Surrogate-model predictions

Within surrogate r2SCAN+rVV10, I41/amd Mo2N(101) on P63/mmc PtSn(10-10) is found to have an interface separation energy of 3.13 J m⁻².

Co (0001) [P63/mmc]/Mo (110) [Im-3m] was studied in surrogate r2SCAN+rVV10, where its interface separation energy equals 5.13 J m⁻².

Within surrogate r2SCAN+rVV10, Ti(0001) on IrSi(011) (MnP structure) (remark: this method has passed no lab check, and failed one on pairs that react) is found to have a work of interfacial separation per unit area of 4.7 J m⁻².

Within surrogate r2SCAN+rVV10, TaC (100) [Fm-3m]/DyNiSb (100) [F-43m] (remark: this method failed a lab check: work of separation) is found to have an interface separation energy of 2.02 J m⁻².

Within surrogate r2SCAN+rVV10, TaNi3 (010) [Pmmn]/GaN (110) [F-43m] (remark: this method failed a lab check: work of separation) is found to have an interface separation energy of 3.51 J m⁻².

Within surrogate r2SCAN+rVV10, MgB2 (10-11) [P6/mmm]/Re (10-11) [P63/mmc] is found to have an interface separation energy of 4.45 J m⁻².

Within surrogate r2SCAN+rVV10, Ir (111) [Fm-3m]/CaMg2N2 (0001) [P-3m1] (remark: this method failed a lab check: work of separation) is found to have an interface separation energy of 2.05 J m⁻².

Pd3Sn (111) [Pm-3m]/TiSi2 (001) [Fddd] was studied in surrogate r2SCAN+rVV10, where its interface separation energy equals 3.22 J m⁻².

Within surrogate r2SCAN+rVV10, ScAl3 (100) [Pm-3m]/HgI2 (001) [P42/nmc] (remark: this method failed a lab check: work of separation) is found to have an interface separation energy of 0.87 J m⁻².

Within surrogate r2SCAN+rVV10, ScSb (100) [Fm-3m]/Pt3Ge (211) [I4/mcm] is found to have an interface separation energy of 2.17 J m⁻².

Within surrogate r2SCAN+rVV10, MoN (10-10) [P63mc]/NdCd (110) [Pm-3m] is found to have an interface separation energy of 3 J m⁻².

PtSb (10-10) [P63/mmc]/Pt2Te3 (0001) [R-3m] was studied in surrogate r2SCAN+rVV10, where its interface separation energy equals 0.45 J m⁻².

Within surrogate r2SCAN+rVV10, Ba3SnO (100) [Pm-3m]/CaO2 (001) [I4/mmm] (remark: this method failed a lab check: work of separation) is found to have an interface separation energy of 2.61 J m⁻².

R-3m KYS2(10-14) on Fm-3m BaF2(110) was studied in surrogate r2SCAN+rVV10, where its interface separation energy equals 0.78 J m⁻².

Within surrogate r2SCAN+rVV10, R-3m BaTiF6(01-12) on Cmcm Al2TiO5(010) is found to have an interface separation energy of 0.81 J m⁻².

Fd-3m LiGa(110) on P63/mcm Y5Ge3(10-10) was studied in surrogate r2SCAN+rVV10, where its interface separation energy equals 1.79 J m⁻².